Neural-network predictions for materials that may not exist (not simulated directly)

Formula, Symmetry, Method, Mean electron mass [m_e]
Cs2NaYBr6, "Fm-3m, No. 225", ML-r²SCAN+rVV10, 1.82
AlBSe3, "Cmc21, No. 36", ML-r²SCAN+rVV10, 0.49